Estimated by a model fitted to DFT

## Pm-3m FeNi3(100) on Cmcm ZrSi2(001)
ML-predicted r2SCAN+rVV10 results
work of separation: 3.99 J/m²